{"formula": "Sc₄ZnGe₅Au", "sg": "P4/mmm", "xc": "ML-DFT-r2SCAN", "mean sound speed [km/s]": 3.0}
{"formula": "Cs2KGa3F12", "sg": "R-3m", "xc": "ML-r2SCAN shifted to the HSE06 gap", "birefringence at 589 nm": 0.009}
{"formula": "In0.375Al0.625As/In0.125Ga0.875As0.375Sb0.625 on InP(001)", "xc": "ML-HSE06+SOC", "predicted second layer's gap [eV]": 0.54}
{"formula": "NaCuIn₂Te₄ (sodium copper indium telluride)", "sg": "I4̄", "xc": "ML-DFT-r2SCAN", "gap slope with pressure [meV/GPa]": 80}
{"formula": "Mn₂₆H₃₆CoN₂O₁₄", "sg": "P1̄", "xc": "ML-r2SCAN+rVV10", "cohesive energy [eV/atom]": 3.7}
{"formula": "TiNbSnC", "sg": "P63mc", "xc": "ML-DFT-r2SCAN", "hydrostatic bulk modulus [GPa]": 157}
{"formula": "MnLa₂O₄ (manganese lanthanum oxide)", "sg": "P6₃", "case": "at 300 K", "xc": "ML-DFT-r2SCAN", "median lifetime (heat carriers) [ps]": 13}
{"formula": "BaRhAuP (barium rhodium gold phosphide)", "sg": "P4/nmm", "xc": "ML-DFT-r2SCAN", "sunlight absorbed by an opaque piece [%]": 49}
{"formula": "CoTiO3", "sg": "Cc", "xc": "ML-r2SCAN+U", "predicted least direct gap [eV]": 2.3}
{"formula": "Po₁₂BiSb₃Te₈", "sg": "P3̄m1", "xc": "ML-DFT-r2SCAN", "transverse sound speed [km/s]": 1.4}
{"formula": "intermetallic PdBi₃", "sg": "P6̄", "xc": "ML-r2SCAN+rVV10", "vibrational free energy (100 K) [meV/atom]": 0}
{"formula": "Cr2SiN3", "sg": "Cmc21", "xc": "ML-DFT-r2SCAN", "lead of parallel spins over the best other order [meV per magnetic atom]": -203}
{"formula": "Cu₅InP (copper indium phosphide)", "sg": "P4/mmm", "xc": "ML-DFT-r2SCAN", "density [g/cm³]": 8.0}
{"formula": "AlZr₄N₂S", "sg": "P6̄m2", "xc": "ML-DFT-r2SCAN", "elastic constant (C13) [GPa]": 114}
{"formula": "TlF₃ (thallium fluoride)", "sg": "R3̄c", "xc": "ML-DFT-r2SCAN", "hole density of states mass [m_e]": 12}
{"formula": "Y₂Ni₂SbC", "sg": "Immm", "xc": "ML-DFT-r2SCAN", "daylight through a 10 nm film [%]": 33}
{"formula": "Zr11Sc7In2Au4", "sg": "P1", "xc": "ML-DFT-r2SCAN", "interband ε2 (0.5 eV)": 71}
{"formula": "Rb₆TeS₂", "sg": "I4/mmm", "xc": "ML-r2SCAN shifted to the HSE06 gap", "refractive index at 589 nm (across c)": 1.9}
{"formula": "intermetallic La₂MgPd₅", "sg": "I4mm", "xc": "ML-DFT-r2SCAN", "hydrostatic bulk modulus [GPa]": 88}
{"formula": "CdInI4", "sg": "I-4", "xc": "ML-r2SCAN+rVV10", "electron mass (along c) [m_e]": 1.2}
{"formula": "Ir₂HgMnTe₃Se", "sg": "Cm", "case": "at 300 K", "xc": "ML-r2SCAN+rVV10", "isochoric heat capacity [MJ/(m³ K)]": 1.6}
{"formula": "intermetallic Sr₂Pt₃Ba₄Sn", "sg": "P4̄m2", "xc": "ML-DFT-r2SCAN", "states at Fermi level with spin-orbit coupling [per eV per atom]": 0.49}
{"formula": "intermetallic Ba₃Al₂Ga₄", "sg": "C2/m", "xc": "ML-DFT-r2SCAN", "cohesive energy [eV/atom]": 3.2}
{"formula": "Ti₄C₂BiSb", "sg": "P6̄m2", "xc": "ML-DFT-r2SCAN", "elastic constant (C33) [GPa]": 228}